Rough figures, taken from calculations and perturbed at random

zinc-blende GaAs, Be replacing a Ga atom paired with Ga in place of one As atom | approximate HSE06 | equilibrium binding energy at mid-gap 0.2 eV
4H-SiC (P63mc), nearest-neighbor pair of a N_C substitution and a carbon atom occupying a silicon site | approximate HSE06 | binding energy for all-neutral constituents 1.96 eV
wurtzite GaN (P63mc), Cd_Ga-Be_i pair | approximate HSE06 | defect-pair binding energy for Cd_Ga(-1) + Be_i(+2) → Cd_Ga–Be_i(+1) 1.41 eV
beta-Ga2O3, F on O's site next to Ti on Ga's site | approximate HSE06 | binding energy of the neutral pair -0.06 eV
polar orthorhombic HfO2 (Pca21), nearest-neighbour configuration of a vacant Hf site and one Ti atom in place of a host Hf atom | approximate HSE06 (remark: Ti_Hf–v_Hf(-6) may not be converged; Ti_Hf–v_Hf can rearrange into a lower defect; v_Hf(-4) may not be converged; v_Hf can rearrange into a lower defect) | complex binding energy with E_F at the conduction band's bottom -0.91 eV
diamond cubic Si, complex of gold substituting for silicon and a Te_Si substitution | approximate HSE06 | binding energy (positive if they attract) (Fermi level at the conduction band's bottom) 1.74 eV
α-Al2O3, 1NN complex of Ti at a site normally held by Al with substitutional Ga on the Al site | approximate HSE06 | neutral complex dissociation energy 0.09 eV
wurtzite ZnO, Al on Zn's site next to Si on Zn's site | approximate HSE06 | fixed-charge binding energy for Al_Zn(+1) + Si_Zn(+2) → Al_Zn–Si_Zn(+3) -1.26 eV